According to ML-r2SCAN+rVV10 with HSE06 band edges, Se vacancy in AgCuMgGeSe4 (space group I-4) (in the growth that favours it most) (remark: further charges may be stable) has a formation energy with the Fermi level at midgap of 1.82 eV.
According to ML-r²SCAN, a film of Ru₃In on Al₂O₃ (remark: a learned potential made the glass; this method failed a lab check) has a WF_eff of 4.23 eV.